Provenance: each value below was estimated by a machine-learned model emulating the named method, and none was calculated or measured. Some random noise has been added.

ML-estimated HSE predicts the binding energy (positive if they attract) (between neutral defects) for an arsenic–palladium defect pair (As_O–Pd_In) in bixbyite In2O3 to be -0.1 eV.
If you need the binding energy of the complex (neutral pair from neutral constituents, positive = bound) for the (Ni$_\text{Zr}$ + Ru$_\text{i}$) complex in zircon-type ZrSiO$_4$, ML-estimated HSE gives 6.3 eV.
We report the ML-estimated HSE binding energy (energy released on pairing) for neutral pair from neutral constituents for substitutional Mg on the Zr site next to an Al interstitial (Mg(Zr)–Al(i)) in ordered Hf0.5Zr0.5O2 (Pc, monoclinic, atomically ordered alloy) as about 6.67 eV.
Checked the ML-estimated HSE pair binding energy for neutral pair from neutral constituents (isolated defects minus complex) for the Ag_Si-Fe_Si associate in HfSiO4 (I41/amd, No. 141) and got about 0.6 eV.
The value we adopt for the ML-estimated HSE binding energy E$_{b}$ (positive means attraction) for neutral defects of the Li-Cu pair (Li$_\text{Ge}$–Cu$_\text{i}$) in quartz-type GeO$_{2}$ is 6.4 eV.
For a pair made of H at an interstitial site and O at an interstitial site in zinc-blende ZnSe (F-43m), the ML-estimated HSE E_b for neutral pair from neutral constituents (energy cost of separating the pair) is 3.46 eV.
For the complex formed by Mo on the Ca site and interstitial Pt (Mo_Ca–Pt_i) in cubic calcium difluoride, ML-estimated HSE gives the binding energy (positive if they attract) (between neutral defects) as 2.0 eV.
For a system consisting of ML MoSe$_{2}$ with one Cl atom in place of a host Se atom sitting right next to Ti occupying one Mo site (remark: all defects neutral), the ML-estimated HSE defect-defect binding energy is 2.13 eV.
Density functional theory with ML-estimated HSE puts the binding energy E_b (> 0 is attractive) for neutral defects for the F(O)-Co(i) complex in zirconium orthosilicate (I41/amd, no. 141) at 0.2 eV.
Within the ML-estimated HSE approximation, the defect-pair binding energy (all species neutral, positive for attraction) for one Mn atom adsorbed on the sheet taken up by a single Mo vacancy in ML MoSe$_{2}$ takes the value 5.27 eV.
With the ML-estimated HSE functional, the binding energy (positive if they attract) (between neutral defects) for a defect pair of a Cr interstitial and a Pt interstitial in theta-Al2O3 works out to 2.07 eV.
For the first-neighbour pair formed by P substituting for Se and the Cr-on-W substitution in ML WSe$_{2}$, the ML-estimated HSE neutral-pair binding energy (positive when the pair is more stable than its separate neutral parts) is 0.95 eV.
With exchange and correlation described by ML-estimated HSE, the E_b for neutral pair from neutral constituents (energy released on pairing) for Bi_N-Va_N in GaN is 1.0 eV.
The table lists the ML-estimated HSE binding energy of the complex for neutral pair from neutral constituents (energy released on pairing) for As on B's site next to Be on B's site in h-BN (P63/mmc) as about 4.6 eV.
[ML-estimated HSE] The E_b (neutral defects, positive = bound) for a bismuth-on-tellurium substitution neighboring a tellurium vacancy (BiTe–VTe) in CdTe is about 1.7 eV.
Checked the ML-estimated HSE binding energy (positive if they attract) (between neutral defects) for a complex of Au at an interstitial site and Al at an interstitial site in ceria (cerium(IV) oxide) (Fm-3m, #225) and got 2.3 eV.
Method: ML-estimated HSE; property: binding energy (neutral pair from neutral constituents, positive = bound); structure: the N_{i}–Pd_{Ga} complex in wurtzite gallium nitride (P63mc); value: 1.8 eV.
Entry for Ag(Al)-Mn(La) in rhombohedral lanthanum aluminate (R-3c, No. 167): ML-estimated HSE pair binding energy (isolated defects minus complex) for neutral defects = about 0.55 eV.
